Machine-learning estimates, not calculations

ML-estimated r2SCAN+rVV10 predicts that rutile-type IrO₂ (100)/orthorhombic LaRhO₃ (100) (remark: this method failed a lab check: work of separation) has a work of separation (WoS) of 3.54 J m-2.
ML-estimated r2SCAN+rVV10 predicts that orthorhombic BiInO₃ (100)/cubic BaSnO₃ (110) has a work of separation (WoS) of 2.63 J m-2.
ML-estimated r2SCAN+rVV10 gives cubic CoSi₂ (111)/hexagonal Ho (10-11) a work of separation (WoS) of 3.74 J m-2.
ML-estimated r2SCAN+rVV10 gives a film of Bi (0001) on SiO₂ (111) (α-cristobalite type) (remark: this method failed a lab check: a work of adhesion's change between two substrates) an interfacial cleavage energy of 0.3 J m-2.